These calculated values have been blurred a little, so none is exact.

Using approximate r²SCAN (VASP, on a learned potential's structure, cutoff ev: 450, mesh ang: 32), we find that the segregation energy normalized by the number of defects for a Σ5 twist (100) grain boundary in Cu with S in hole 3 and its tight atom taken out is -1.0 eV.
Note on a 4-fold supercell of the Σ11(113) copper grain boundary with carbon in interstice 2 and sulfur replacing the host atom at the spacious site: segregation energy normalized by the number of defects with approximate r2SCAN is about -0.28 eV.
Going by approximate r²SCAN (VASP, on a learned potential's structure, cutoff ev: 450, mesh ang: 32), the segregation energy normalized by the number of defects for Ir Σ5(210) GB (×2 cell) + Si_i (site 1) + B_i (site 2) should be about -1.1 eV.
In the case of a Σ11(113) GB in Mo with interstitial C at site 2, the segregation energy normalized by the number of defects from approximate r²SCAN (VASP, on a learned potential's structure, grain ang: 15, mesh ang: 32, relaxed ang: 10) is about -2.6 eV.
Result for a Σ13(320) grain boundary in Mo with S in hole 1 and C in hole 2, approximate r2SCAN level, segregation energy normalized by the number of defects: -2.32 eV.
The table lists the approximate r2SCAN segregation energy normalized by the number of defects for a Σ27(115) grain boundary in Cu with C at interstitial site 1 in a 2-fold supercell as about -1.17 eV.
Modelling a Ru (10-15) grain boundary with interstitial C at sites 1 and 3 and substitutional O at the tight site with approximate r²SCAN (Ansatz, on a learned potential's structure, grain ang: 15, mesh ang: 48, relaxed ang: 10), one finds that the segregation energy normalized by the number of defects is -1.5 eV.
The approximate r²SCAN (Ansatz, on a learned potential's structure, mesh ang: 32) segregation energy normalized by the number of defects for the Mo Σ3(111) GB with two S interstitials (sites 1 and 3) is about -2.63 eV.
Evaluating the segregation energy normalized by the number of defects for a Σ5(310) grain boundary in Ir with Cl for its roomy atom with approximate r²SCAN (Ansatz, on a learned potential's structure, mesh ang: 32) gives -3.0 eV.
If you need the segregation energy normalized by the number of defects for a Σ11(113) GB in copper with a monovacancy at the compressed site in a 2-fold simulation cell, approximate r²SCAN (Ansatz, on a learned potential's structure, mesh ang: 45) gives about 0.19 eV.
The approximate LDA (Quantum ESPRESSO, on a learned potential's structure, mesh ang: 32) prediction for the segregation energy normalized by the number of defects of a Σ19(331) grain boundary in Cu with S for its tight atom is -0.6 eV.
